Estimated by a model fitted to DFT

Formula, System, Functional, Remark, Result
β-silicon nitride, Li_{Si}–Fe_{i} pair, surrogate HSE06, -, binding energy (positive if they attract) (Li_Si(-3) + Fe_i(0) → Li_Si–Fe_i(-3)) 0.92 eV
alpha-alumina, Cu_{Al}–Re_{Al} pair, ML-HSE06, shallow levels aren't counted, transition level above valence band (+2/+1) 1.5 eV